ML estimates for known or invented materials (not first-principles results):

With ML-HSE06, we obtain for C10H10N4OS in P-1 an estimated least direct gap with spin-orbit coupling of 3.33 eV.

Calculations on Bi3O4F in Cc with ML-r²SCAN+rVV10 yield an estimated least direct gap with spin-orbit coupling of 2.58 eV.

With ML-HSE06, we obtain for PtNF in P21/c an estimated least direct gap with spin-orbit coupling of 1.92 eV.

With ML-GW (G0W0 from r²SCAN), we obtain for TeS in C2 an estimated least direct gap with spin-orbit coupling of 1.68 eV.

Calculations on Ca3LaBiO6 in Cm with ML-r²SCAN+rVV10 yield an estimated least direct gap with spin-orbit coupling of 2.40 eV.

Calculations on PaTiMn2AsS10 in P-1 with ML-HSE06 yield an estimated least direct gap with spin-orbit coupling of 0.99 eV.

With ML-r²SCAN, we obtain for CeZrF7 in P21 an estimated least direct gap with spin-orbit coupling of 1.32 eV.

With ML-r²SCAN+rVV10, we obtain for Ag3CuS2 in P1 an estimated least direct gap with spin-orbit coupling of 1.07 eV.

Calculations on Ba2ZnBiP in P21/m with ML-r²SCAN+rVV10 yield an estimated least direct gap with spin-orbit coupling of 0.50 eV.

Calculations on Fr2CeAg2Te4 in C2/m with ML-r²SCAN+rVV10 yield an estimated least direct gap with spin-orbit coupling of 0.25 eV.

Calculations on Cs8SrSnBr14 in Pm with ML-HSE06 yield an estimated least direct gap with spin-orbit coupling of 2.70 eV.

Calculations on Ag2CdSnCl6 in R-3 with ML-r²SCAN+rVV10 yield an estimated least direct gap with spin-orbit coupling of 3.01 eV.

With ML-r²SCAN+rVV10, we obtain for CsKPtSe2 in Imm2 an estimated least direct gap with spin-orbit coupling of 1.75 eV.

With ML-HSE06, we obtain for Ca3TeO6 in R-3 an estimated least direct gap with spin-orbit coupling of 5.38 eV.

With ML-HSE06, we obtain for LiTlF4 in P3121 an estimated least direct gap with spin-orbit coupling of 4.61 eV.

Calculations on Na3TeBr7 in Cm with ML-HSE06 yield an estimated least direct gap with spin-orbit coupling of 2.87 eV.

With ML-r²SCAN+rVV10, we obtain for Ba4SbPO in I4mm an estimated least direct gap with spin-orbit coupling of 0.77 eV.

With ML-r²SCAN+rVV10, we obtain for BiLaSe3 in P21/m an estimated least direct gap with spin-orbit coupling of 0.74 eV.

Calculations on Ra2CuO2Br in R-3m with ML-r²SCAN+rVV10 yield an estimated least direct gap with spin-orbit coupling of 2.34 eV.

Calculations on B2OTe2 in Ibam with ML-r²SCAN+rVV10 yield an estimated least direct gap with spin-orbit coupling of 0.93 eV.

Calculations on AgSAsO6 in P-31c with ML-r²SCAN yield an estimated least direct gap with spin-orbit coupling of 1.56 eV.

With ML-r²SCAN+rVV10, we obtain for Fr2KNbS4 in I-42m an estimated least direct gap with spin-orbit coupling of 2.55 eV.

With ML-HSE06, we obtain for Hf2SnS6 in C2/m an estimated least direct gap with spin-orbit coupling of 1.43 eV.

With ML-HSE06, we obtain for ScNb4FeSn4Pt2 in Cc an estimated least direct gap with spin-orbit coupling of 0.90 eV.